These calculated values have been blurred a little, so none is exact

Task: estimate the approximate HSE06 result for N on the O site beside Al replacing a Ti atom in anatase (TiO2) (remark: Al_Ti–N_O(+6) may not be converged; the host may rearrange around N_O(+7); N_O(+7) may not be converged).
Answer: binding energy (positive if they attract) (Al_Ti(-1) + N_O(+7) → Al_Ti–N_O(+6)) 2.02 eV